Estimates for ideal, clean interfaces

{"formula": "F-43m InP(110) on P2/c InNbO4(110)", "xc": "estimated r²SCAN+rVV10", "work of separation [J/m²]": 0.89}
{"formula": "orthorhombic RuB2(100) deposited on trigonal TiTe2(0001)", "xc": "estimated r²SCAN+rVV10", "work of separation [J/m²]": 1.01}
{"formula": "Fm-3m Au(111) on P4/mmm TaRu(101)", "xc": "estimated r²SCAN+rVV10", "work of separation [J/m²]": 3.29}
{"formula": "Ag(111) in contact with rock salt-structured NbN(001)", "xc": "estimated r²SCAN+rVV10", "remark": "this method has passed no lab check, and failed one on pairs that react", "work of separation [J/m²]": 1.63}